HfBInN in P-3m1 / ML-r2SCAN / solar absorptance of an opaque sample: 43.7 %
Zn6In11Sb2Pt10 in I4/mmm / ML-r2SCAN / solar absorptance of an opaque sample: 30.8 %
Pd5AuIn3 in P63/mcm / ML-r2SCAN / solar absorptance of an opaque sample: 32.8 %
ScMgCu in P-62m / ML-r2SCAN / solar absorptance of an opaque sample: 32.9 %
VRhAl2 in P4/mmm / ML-r2SCAN / solar absorptance of an opaque sample: 45.3 %
GaPd4Pt3 in C2/m / ML-r2SCAN / solar absorptance of an opaque sample: 28.2 %
LaPdZnSi2 in I-4m2 / ML-r2SCAN / solar absorptance of an opaque sample: 47.3 %
V10InCu in P-42m / ML-r2SCAN / solar absorptance of an opaque sample: 38.3 %
PdPt2Al2 in P4/mbm / ML-r2SCAN / solar absorptance of an opaque sample: 37.9 %
Hf2InRh4Ge3 in P-4m2 / ML-r2SCAN / solar absorptance of an opaque sample: 46.1 %
CaIrAs2 in Cmcm / ML-r2SCAN / solar absorptance of an opaque sample: 48.2 %
ZrTiMgN in P-3m1 / ML-r2SCAN / solar absorptance of an opaque sample: 45.0 %